# Predictions of a model fitted to DFT for materials that may not exist (not simulated directly)

formula & symmetry & case & functional & migration energy [eV] \\
\hline
AlRuO3 & I-42m & Ru migration by the interstitial mechanism, charge: 2, path: the easiest & ML-r2SCAN on a learned potential's paths & 0.92 \\
gadolinium zinc oxide (Gd$_{2}$Zn$_{2}$O$_{5}$) & C2/m, monoclinic & gadolinium vacancy (Vac$_{Gd}$) diffusion, ion charge: 2, path: the easiest & ML-HSE06 on a learned potential's paths & 2.02 \\
calcium zinc oxide (Ca$_{3}$ZnO$_{4}$) & Cm, monoclinic & calcium vacancy (Vac$_{Ca}$) diffusion, ion charge: 2, path: the easiest & ML-r2SCAN on a learned potential's paths & 0.82 \\
barium magnesium oxide (Ba$_{5}$MgO$_{6}$) & C2/m, monoclinic & barium interstitial migration, ion charge: 2, path: the easiest & ML-r2SCAN on a learned potential's paths & 0.52 \\
HgAg$_{2}$GeS$_{4}$ & I-42m, tetragonal & silver interstitial migration, ion charge: 1, path: the easiest & ML-HSE06 on a learned potential's paths & 0.19 \\
Sr2Hf7O16 & R-3 & Sr migration by the vacancy mechanism, charge: 2, path: the easiest & ML-HSE06 on a learned potential's paths & 1.35 \\
BaSiO3 & P212121 & Ba migration by the vacancy mechanism, charge: 2, path: the easiest & ML-HSE06 on a learned potential's paths & 0.93 \\
tantalum iron antimonide (Ta$_{7}$Fe$_{9}$Sb$_{8}$) & F-43m, cubic & tantalum interstitial migration, ion charge: 3, path: the easiest & ML-r2SCAN on a learned potential's paths & 1.57 \\
barium digermanate & P-1, triclinic & barium vacancy (Vac$_{Ba}$) diffusion, ion charge: 2, path: the easiest & ML-r2SCAN on a learned potential's paths & 2.45 \\
gallium vanadate & C2/m, monoclinic & oxygen vacancy (Va$_{O}$) diffusion, ion charge: -2, path: the easiest & ML-r2SCAN on a learned potential's paths & 0.60 \\
chromium germanide (Cr$_{5}$Ge) & C2/c, monoclinic & chromium vacancy (Vac$_{Cr}$) diffusion, path: the easiest & ML-r2SCAN on a learned potential's paths & 0.98 \\
Na6V3Zn2CdTe3S9 & P1 & Na migration by the vacancy mechanism, charge: 1, path: the easiest & ML-r2SCAN on a learned potential's paths & 0.40 \\
Cu$_{7}$Au intermetallic & Fm-3m, cubic & copper interstitial migration, path: the easiest & ML-r2SCAN on a learned potential's paths & 0.11 \\
boron oxide & R-3c, rhombohedral & oxygen vacancy (Vac$_{O}$) diffusion, ion charge: -2, path: the easiest & ML-r2SCAN on a learned potential's paths & 1.27 \\
lead rhenium oxide (Pb$_{4}$Re$_{6}$O$_{19}$) & I23, cubic & oxygen interstitial migration, path: the easiest & ML-r2SCAN on a learned potential's paths & 0.94 \\
Mg$_{3}$AsP & P3m1, trigonal & phosphorus interstitial migration, path: the easiest & ML-r2SCAN+rVV10 on a learned potential's paths & 0.79 \\
lanthanum cobalt boride (LaCo$_{2}$B$_{2}$) & I4/mmm, tetragonal & boron vacancy (Vac$_{B}$) diffusion, path: the easiest & ML-r2SCAN on a learned potential's paths & 3.81 \\
silica & P4$_{2}$/mnm, tetragonal & oxygen vacancy (Vac$_{O}$) diffusion, ion charge: -2, path: the easiest & ML-r2SCAN+U on a learned potential's paths & 2.28 \\
magnesium zinc telluride (MgZnTe$_{2}$) & Pbcm, orthorhombic & tellurium interstitial migration, path: the easiest & ML-r2SCAN+rVV10 on a learned potential's paths & 0.32 \\
SrCaCu$_{4}$ intermetallic & Immm, orthorhombic & copper vacancy (Vac$_{Cu}$) diffusion, path: the easiest & ML-r2SCAN on a learned potential's paths & 0.65 \\
BaCd7O8 & P3m1 & Ba migration by the interstitial mechanism, charge: 2, path: the easiest & ML-r2SCAN on a learned potential's paths & 0.65 \\
chromium tin sulfide (CrSnS$_{2}$) & C2/m, monoclinic & sulfur vacancy (Vac$_{S}$) diffusion, path: the easiest & ML-r2SCAN on a learned potential's paths & 1.08 \\
melilite CoSr$_{2}$Ge$_{2}$O$_{7}$ & - & strontium interstitial migration, ion charge: 2, path: the easiest & ML-HSE06 on a learned potential's paths & 0.67 \\
CaGeP$_{2}$ & I-42d, tetragonal & calcium interstitial migration, ion charge: 2, path: the easiest & ML-HSE06 on a learned potential's paths & 0.31 \\